Estimates, from a fitted model

Columns: ML-estimated volume per atom [Å³]; ML-estimated formation enthalpy per atom [eV per atom]
YCu₃Ru₄O₁₂ 10.23, -1.4
Na2TiTe3 28.8, -0.9
C₅ClH₇K₂NiO₄ 12.34, -0.8
Eu₀.₃₅Ca₀.₆₅ 45.5, -0.09
Ca3.69Lu0.31Bi3 31.6, -1.0
K₂Mg₂Si₆O₁₅ 13.63, -3.1
Na2CaVN2O9 (Pnma) 12.76, -1.6
SrB₅Br₃O₇ 16.21, -2.4
Ho₇CoI₁₂ 36.3, -1.4
ZrGe₃Ti₃N₂O₉ 12.34, -2.4
Rb4Mn9Co3O21 13.45, -1.9
Na₂P₃Sr₂ 24.9, -0.9
monoclinic Ba₂YbF₇ (P2₁/c, no. 14) 16.16, -4.2
Ti₃P 15.32, -0.9
K₇Al₆IrI₂O₂₁ 16.47, -2.2
Ca₂Mn(OH)₆ 9.13, -1.8
Na₅Zn₄Sn₅H₄NO₁₇ 11.94, -1.7
orthorhombic FeBiTe₂O₉ (Pnma, no. 62) 12.66, -1.3
Cs₄Ba₂Sc₂Te₇ 43.1, -1.5
La3CaRbMnO8 14.56, -3.1
Ag₂As₃ 21.1, 0.03
InH₆C₂SeBr₂.₇I₀.₃ 17.89, -0.30
K₂Co₃H₂₀C₁₂Cl₈O₂ 13.25, -0.44
RbFeTaHO5 13.37, -2.2
Ru16H8Cl2Br2O2 12.19, -0.20
NbCoBi 18.46, -0.05
PrCuGe 21.0, -0.70
Na₂H₆C₆S₇ 15.24, -0.12
RhNi₃C 10.48, 0.00
Cs₃VF₆ 21.1, -3.2
CsSb₃Se₅ 30.9, -0.48
Ag₂RbSe₆Te 28.5, -0.29